1. amorphous As92Ta8 oxide: ML-r²SCAN (remark: a learned potential made the glass) formation energy per atom (ΔEf) -1.9 eV atom⁻¹